Machine-learning estimates, not calculations

formula & method & work of separation [J/m²] \\
\hline
cubic NdCd(111) on top of monoclinic Nb$_{2}$Se(100) & ML-predicted r2SCAN+rVV10 & 1.91 \\
P4/nmm BaZrN2(001) on R-3m KNdS2(10-14) & ML-predicted r2SCAN+rVV10 & 1.08 \\